CsBa2Cr2F11 [I4/mmm], (101) surface, from the bulk band edges / ML-r2SCAN+U / VBM depth below vacuum 5.75 eV
ordered Y$_{2}$Te$_{0.5}$Se$_{2.5}$(001) surface [C2/m, No. 12], from the bulk band edges / ML-r2SCAN+rVV10 / VBM depth below vacuum 5.95 eV
Sr2RuH6 [Fm-3m], (110) surface, from the bulk band edges / ML-HSE06 hybrid DFT / VBM depth below vacuum 5.27 eV
Ga12O17S [Cm], (010) surface, from the bulk band edges / ML-r2SCAN meta-GGA / VBM depth below vacuum 7.27 eV
ZnO2 [Pa-3], (100) surface, from the bulk band edges / ML-HSE06 hybrid DFT / VBM depth below vacuum 6.39 eV
AgCu2VSe4 [P-42m], (111) surface, from the bulk band edges / ML-r2SCAN meta-GGA / VBM depth below vacuum 5.19 eV
MoN$_{2}$(11$\bar{2}$1) surface [P6$_{3}$/mmc, No. 194], from the bulk band edges / ML-r2SCAN meta-GGA / VBM depth below vacuum 4.77 eV
BaF2 [Fm-3m], (331) surface, from the bulk band edges / ML-HSE06 hybrid DFT / VBM depth below vacuum 8.39 eV
Li$_{3}$HoP$_{2}$(02$\bar{2}$1) surface [P$\bar{3}$m1, No. 164], from the bulk band edges / ML-r2SCAN meta-GGA (remark: 4f levels left out) / VBM depth below vacuum 3.52 eV
Ag3Sn3As3S10O5 [P-1], (001) surface, from the bulk band edges / ML-r2SCAN meta-GGA / VBM depth below vacuum 6.25 eV
LiSbTe2 [R-3m], (11-20) surface, from the bulk band edges / ML-r2SCAN meta-GGA / VBM depth below vacuum 4.75 eV
Rb$_{2}$AgVO$_{4}$(011) surface [Fddd, No. 70], from the bulk band edges / ML-r2SCAN+rVV10 / VBM depth below vacuum 4.07 eV